Surrogate-model predictions

According to estimated r²SCAN+rVV10, the A15 Nb₃Te(110)/tetragonal Sn(110) interface has a work of separation W_sep of 3.5 J m-2. At the estimated r²SCAN+rVV10 level, the α-V₃S(101)/tetragonal Nb₃Si₂(110) interface shows a work of separation W_sep of 4.2 J m-2. According to estimated r²SCAN+rVV10, P63/mmc Co(0001) on Pm-3m Cu3Au(111) has a work of separation W_sep of 3.28 J m-2. According to estimated r²SCAN+rVV10, the hexagonal Ti(10-11)/cubic Nb₃Ge(110) interface has a work of separation W_sep of 4.39 J m-2. According to estimated r²SCAN+rVV10, Fd-3m ZrW2(111) on Fm-3m Pd(111) has a work of separation W_sep of 5.56 J m-2. According to estimated r²SCAN+rVV10, Pnma Ni2Ge(001) on P63/mmc WB2(0001) has a work of separation W_sep of 4.98 J m-2. At the estimated r²SCAN+rVV10 level, the cubic TiRu(111)/cubic CdSe(111)A interface (remark: this method failed a lab check: work of separation) shows a work of separation W_sep of 2.24 J m-2. At the estimated r²SCAN+rVV10 level, the NaCl-type ThP(100)/cubic K₂SiF₆(111) interface (remark: this method failed a lab check: work of separation) shows a work of separation W_sep of 0.31 J m-2. At the estimated r²SCAN+rVV10 level, the cubic Ca(110)/orthorhombic NiGe(101) interface shows a work of separation W_sep of 2.43 J m-2. According to estimated r²SCAN+rVV10, the hexagonal Ru(0001)/tetragonal SrTiN₂(001) interface (remark: this method failed a lab check: work of separation) has a work of separation W_sep of 1.21 J m-2. According to estimated r²SCAN+rVV10, the tetragonal K₂MgH₄(001)/tetragonal AlInAs₂(100) [zincblende (110)] interface has a work of separation W_sep of 0.46 J m-2. At the estimated r²SCAN+rVV10 level, the hexagonal VP(10-10)/cubic SrTl(100) interface shows a work of separation W_sep of 1.68 J m-2. At the estimated r²SCAN+rVV10 level, the monoclinic Nb₂Se(001)/hexagonal WC(10-10) interface shows a work of separation W_sep of 1.94 J m-2. At the estimated r²SCAN+rVV10 level, the cubic SrPd₂(111)/hexagonal Co(0001) interface shows a work of separation W_sep of 2.07 J m-2. At the estimated r²SCAN+rVV10 level, the hexagonal Hf₅Ge₃(0001)/α-Ti₃SiC₂(0001) interface shows a work of separation W_sep of 4.2 J m-2. According to estimated r²SCAN+rVV10, the cubic ZnS(110)/B1 LuN(100) interface has a work of separation W_sep of 0.6 J m-2. According to estimated r²SCAN+rVV10, Pd(111) on KBr(110) (rock salt structure) (remark: this method failed a lab check: a work of adhesion's change between two substrates) has a work of separation W_sep of 0.63 J m-2. According to estimated r²SCAN+rVV10, C2/m Sr2Ru3O10(10-1) on Pm-3m SrTiO3(110) (remark: this method failed a lab check: work of separation) has a work of separation W_sep of 1.8 J m-2. At the estimated r²SCAN+rVV10 level, the cubic Li₂Te(110)/chalcopyrite CuInTe₂(110) interface shows a work of separation W_sep of 0.79 J m-2. At the estimated r²SCAN+rVV10 level, the body-centered cubic Na(110)/cubic C(111) interface (remark: this method failed a lab check: work of separation) shows a work of separation W_sep of 1.57 J m-2. According to estimated r²SCAN+rVV10, I23 Bi12SiO20(100) on Pnma BaBr2(100) has a work of separation W_sep of 0.61 J m-2. At the estimated r²SCAN+rVV10 level, P4/mmm FePt(001) on P-6m2 WC(10-10) shows a work of separation W_sep of 4.85 J m-2. At the estimated r²SCAN+rVV10 level, the tetragonal PdHg(110)/hexagonal MoS₂(0001) interface (remark: this method failed a lab check: work of separation) shows a work of separation W_sep of 0.55 J m-2. According to estimated r²SCAN+rVV10, P-6m2 WC(10-11) on Pnma FeB(001) has a work of separation W_sep of 4.04 J m-2. According to estimated r²SCAN+rVV10, the orthorhombic LaYO₃(100)/cubic Ag₂O(110) interface has a work of separation W_sep of 1.36 J m-2. At the estimated r²SCAN+rVV10 level, the bcc Cs(110)/rutile-type IrO₂(100) interface shows a work of separation W_sep of 1.93 J m-2. According to estimated r²SCAN+rVV10, the orthorhombic ScAlN₂(110) [wurtzite (10-10)]/cubic TlBr(110) interface has a work of separation W_sep of 0.93 J m-2. At the estimated r²SCAN+rVV10 level, the cubic TiIr₃(110)/tetragonal BaAu₂O₄(112) interface (remark: this method failed a lab check: work of separation) shows a work of separation W_sep of 4.35 J m-2. According to estimated r²SCAN+rVV10, P4mm BaTiO3(100) on P4/nmm LaCuOSe(102) has a work of separation W_sep of 1.5 J m-2. At the estimated r²SCAN+rVV10 level, P21/m NbSe3(10-1) on Fd-3m HfMo2(110) shows a work of separation W_sep of 2.46 J m-2. According to estimated r²SCAN+rVV10, the MgCu2-type YPt₂(110)/tetragonal MgF₂(100) interface (remark: this method failed a lab check: work of separation) has a work of separation W_sep of 1.01 J m-2. At the estimated r²SCAN+rVV10 level, the CuAu-I-type MnPt(001)/3C-Ag(100) interface shows a work of separation W_sep of 3.11 J m-2.